Task: estimate the ML-DFT (r2SCAN) result for Si in hcp Co at 900 K.
Answer: GB segregation free energy -0.25 eV